compound & functional & smallest cross-interface atomic separation [Å] \\
\hline
Fm$\bar{3}$m HfO$_{2}$(110)/Ia$\bar{3}$ Tm$_{2}$O$_{3}$(110) & ML-r2SCAN+rVV10 & 2.1 \\
Pmmn Cu$_{3}$Al(001)/P6$_{3}$/mmc Ru(0001) & ML-r2SCAN+rVV10 & 2.5 \\
R$\bar{3}$c AlF$_{3}$(0001)/Cmcm CaPtO$_{3}$(110) & ML-r2SCAN+rVV10 & 1.8 \\
R-3m AgScO2(0001) on P-3m1 CaMg2Sb2(0001) & ML-r2SCAN+rVV10 & 2.1 \\